Estimated by a model fitted to DFT

| formula | theory | remark | result |
|---|---|---|---|
| YCu5(10-10) (P6/mmm)/TiSe(10-10) (P63/mmc) | ML-predicted r2SCAN+rVV10 | - | work of interfacial separation 1.7 J/m2 |
| Ti(0001)–PbF2(110) interface | ML-predicted r2SCAN+rVV10 | this method failed a lab check: a work of adhesion's change between two substrates | work of separation (WoS) 2.8 J/m2 |
| Ta2Si(101) (I4/mcm)/ScSi(001) (Cmcm) | ML-predicted r2SCAN+rVV10 | - | work of interfacial separation 3 J/m2 |
| Bi2Ti4O11(100) (C2/c)/SnO(001) (P4/nmm) | ML-predicted r2SCAN+rVV10 | - | work of interfacial separation 0.2 J/m2 |
| Bi(0001)–anatase-structured TiO2(101) interface | ML-predicted r2SCAN+rVV10 | this method failed a lab check: a work of adhesion's change between two substrates | work of separation (WoS) 0.3 J/m2 |
| BaPd(010) (Cmcm)/PbTe(100) (Fm-3m) | ML-predicted r2SCAN+rVV10 | this method failed a lab check: work of separation | work of interfacial separation 0.9 J/m2 |
| Co2MnSi(110) (Fm-3m)/Sr3Ti2O7(001) (I4/mmm) | ML-predicted r2SCAN+rVV10 | this method failed a lab check: work of separation | work of interfacial separation 0.9 J/m2 |
| HfO2(100) (Pca21)/Ag2BaSnS4(001) (I222) | ML-predicted r2SCAN+rVV10 | - | work of interfacial separation 0.6 J/m2 |
| I4/mmm TiAl3(112) on Pm-3m TmAu(110) | ML-predicted r2SCAN+rVV10 | - | work of interfacial separation 2.5 J/m2 |
| Al(001)–BaO-terminated BaTiO3(001) interface | ML-predicted r2SCAN+rVV10 | this method failed a lab check: a work of adhesion's change between two substrates | work of separation (WoS) 0.6 J/m2 |
| Cu2CdSiS4(010) (Pmn21)/Ag3PS4(010) (Pmn21) | ML-predicted r2SCAN+rVV10 | - | work of interfacial separation 0.7 J/m2 |
| SrRuO3(100) (Pnma)/Pb(110) (Fm-3m) | ML-predicted r2SCAN+rVV10 | - | work of interfacial separation 1.2 J/m2 |
| P6422 TaSi2(10-11) on Pnma Ni2Si(001) | ML-predicted r2SCAN+rVV10 | - | work of interfacial separation 3.7 J/m2 |
| BaNb7O9(001) (P4/mmm)/Ca4Al6O13(100) (I-43m) | ML-predicted r2SCAN+rVV10 | this method failed a lab check: work of separation | work of interfacial separation 1.8 J/m2 |
| Ni3B(010) (Pnma)/Al4CO4(110) (Cmc21) | ML-predicted r2SCAN+rVV10 | this method failed a lab check: work of separation | work of interfacial separation 1.5 J/m2 |
| AlO2H(100) (Pnma)/SrZrO3(100) (Pm-3m) | ML-predicted r2SCAN+rVV10 | - | work of interfacial separation 0.9 J/m2 |
| NbGe2(10-10) (P6222)/TaN(10-10) (P-6m2) | ML-predicted r2SCAN+rVV10 | - | work of interfacial separation 2 J/m2 |
| Os(0001) (P63/mmc)/MgSb2O6(001) (P42/mnm) | ML-predicted r2SCAN+rVV10 | this method failed a lab check: work of separation | work of interfacial separation 3.2 J/m2 |
| Au(001)–LiGaO2(100) interface | ML-predicted r2SCAN+rVV10 | this method failed a lab check: a work of adhesion's change between two substrates | work of separation (WoS) 1.4 J/m2 |
| AgGaS2(101) (I-42d)/MgBr2(0001) (P-3m1) | ML-predicted r2SCAN+rVV10 | - | work of interfacial separation 0.2 J/m2 |
| P63/mcm Zr5Si3(0001) on I4/mmm Y2BiO2(101) | ML-predicted r2SCAN+rVV10 | - | work of interfacial separation 2.3 J/m2 |
| Ba3Nb2O8(01-12) (R-3m)/SmSI(0001) (R-3m) | ML-predicted r2SCAN+rVV10 | - | work of interfacial separation 0.3 J/m2 |
| DyNiSb(110) (F-43m)/B6As(10-11) (R-3m) | ML-predicted r2SCAN+rVV10 | - | work of interfacial separation 2.5 J/m2 |
| I-42m V3S(100) on P63/mmc Tc(10-10) | ML-predicted r2SCAN+rVV10 | - | work of interfacial separation 4.4 J/m2 |